{"formula": "C10H14O4Pd", "sg": "P21/c", "xc": "ML-r²SCAN+rVV10", "electron effective mass m* [mₑ]": 9.3}
{"formula": "ordered InAs0.5P0.5", "sg": "R3m", "case": "point defect P_In", "xc": "ML-HSE06 hybrid DFT", "remark": "further charges may be stable", "(+/0) level relative to the valence band maximum [eV]": 0.84}
{"formula": "HfSc3Ti2In3S15", "sg": "R-3m", "xc": "ML-r²SCAN+rVV10", "elastic shear modulus [GPa]": 23.0}
{"formula": "ordered Ta0.25Nb0.75Ru (114) surface", "sg": "P4/mmm", "xc": "ML-r2SCAN meta-GGA", "work function Φ [eV]": 4.17}
{"formula": "Hf(10-10) on Na2S(111)", "xc": "ML-r²SCAN+rVV10 with HSE06 band edges", "remark": "this method failed a lab check", "n-type barrier height [eV]": 0.18}
{"formula": "melt-quenched amorphous Zn0.45Sn0.41Ga0.14Ox", "xc": "ML-r2SCAN meta-GGA", "remark": "a learned potential made the glass", "static k value": 14.2}
{"formula": "Cr2AlN (10-10) surface", "sg": "P63/mmc", "xc": "ML-RPBE", "RPBE adsorption energy of CO [eV]": -1.16}
{"formula": "RuAl(110)/1L phosphorene contact", "xc": "ML-r²SCAN+rVV10", "unrelaxed work of separation W_sep [J/m^2]": 3.83}
{"formula": "melt-quenched amorphous AlMgOx (Al:Mg = 84:16)", "xc": "ML-r2SCAN meta-GGA", "remark": "a learned potential made the glass", "static k value": 8.6}
{"formula": "YbMg2Bi2", "sg": "P-3m1", "xc": "ML-r²SCAN+rVV10", "incompressibility [GPa]": 41.0}
{"formula": "magnesium acetylide (100) surface", "sg": "I4/mmm", "case": "from the bulk band edges", "xc": "ML-r2SCAN meta-GGA", "ionisation energy [eV]": 6.06}
{"formula": "Fm-3m PbSe(100) on R-3m TlBiS2(10-14), fit 2", "xc": "ML-r²SCAN+rVV10 with HSE06 band edges", "valence band offset ΔEv (positive if lower in TlBiS2) [eV]": 0.24}
{"formula": "melt-quenched amorphous Si-La-Zr-O-N (cation ratio Si:La:Zr = 60:32:8, N/(N+O) = 0.35)", "xc": "ML-r²SCAN with HSE06's shift", "remark": "a learned potential made the glass; this method failed a lab check", "estimated Tauc bandgap Eg [eV]": 4.18}
{"formula": "Tm3CdInS7", "sg": "P312", "xc": "ML-r²SCAN and r²SCAN+rVV10", "static dielectric constant ε0": 15.9}
{"formula": "sodium antimony disulfide", "sg": "C2/c", "case": "point defect C_Sb", "xc": "ML-HSE06 hybrid DFT", "remark": "further charges may be stable", "(0/−) level relative to the valence band maximum [eV]": 0.23}
{"formula": "Ca2ZrZn2Ga3 (116) surface", "sg": "I4/mmm", "xc": "ML-r2SCAN meta-GGA", "work function Φ [eV]": 3.50}
{"formula": "Fm-3m NaBr(100) on P4/mmm K2PtCl4(001)", "xc": "ML-r²SCAN+rVV10 with HSE06 band edges", "valence band offset ΔEv (positive if lower in K2PtCl4) [eV]": -1.33}
{"formula": "FrHF2", "sg": "R3m", "xc": "ML-r2SCAN meta-GGA", "optical dielectric constant": 2.08}
{"formula": "Ti4H8F16O2", "sg": "P-1", "xc": "ML-r²SCAN+rVV10", "effective mass of holes [mₑ]": 20.9}
{"formula": "melt-quenched amorphous TaGeOx (Ta:Ge = 91:9)", "xc": "ML-r2SCAN meta-GGA", "remark": "a learned potential made the glass", "static k value": 17.7}
{"formula": "BaSr2Sn2", "sg": "P-3m1", "xc": "ML-r²SCAN+rVV10", "elastic shear modulus [GPa]": 12.9}
{"formula": "Pd17Ir2", "sg": "R-3m", "case": "Pd and Ir on each other's sites, charge: 0", "xc": "ML-r2SCAN meta-GGA", "E_f (close antisite pair) [eV]": -0.14}
{"formula": "interface of SrSnO3 with BaZrO3 grown on LaScO3(001)", "xc": "an ML model of a dielectric-dependent hybrid with spin–orbit coupling", "remark": "this method failed a lab check", "valence band offset ΔEv (positive if lower in BaZrO3) [eV]": -0.23}
{"formula": "ZnSrO2", "sg": "I-42d", "xc": "ML-DD-r²SCANH with spin-orbit coupling", "estimated bandgap energy [eV]": 4.73}
{"formula": "amorphous Hf41Al40Zr14La5 oxide", "xc": "ML-r²SCAN+rVV10", "remark": "a learned potential made the glass", "dens. [g/cm3]": 6.62}
{"formula": "melt-quenched amorphous Ge–As–Te–Se (23 at.% Ge, 7 at.% As, 29 at.% Te and 41 at.% Se)", "xc": "ML-r²SCAN+rVV10", "remark": "a learned potential made the glass", "ΔEf [eV per atom]": -0.07}
{"formula": "Ca3MgGa", "sg": "Pm-3m", "xc": "ML-r2SCAN meta-GGA", "incompressibility [GPa]": 28.7}
{"formula": "dicalcium silicate", "sg": "I4/mmm", "case": "point defect Cl_O", "xc": "ML-HSE06 hybrid DFT", "remark": "further charges may be stable", "(+/0) level relative to the valence band maximum [eV]": 6.03}
{"formula": "amorphous Fe50B25Co15P10", "xc": "ML-r2SCAN meta-GGA", "remark": "a learned potential made the glass", "ΔEf [eV per atom]": -0.07}
{"formula": "IrPdHg (100) surface", "sg": "I4mm", "xc": "ML-r2SCAN meta-GGA", "work function Φ [eV]": 4.57}
{"formula": "AlSi3C3N", "sg": "P3m1", "case": "point defect V_N", "xc": "ML-r²SCAN with HSE06 band edges", "remark": "further charges may be stable", "(0/−) level relative to the valence band maximum [eV]": 2.92}
{"formula": "melt-quenched amorphous Ge–Si–As–Sb–Te (5 at.% Ge, 19 at.% Si, 20 at.% As, 6 at.% Sb and 50 at.% Te)", "xc": "ML-HSE06 hybrid DFT", "remark": "a learned potential made the glass", "estimated gap without tail states [eV]": 1.55}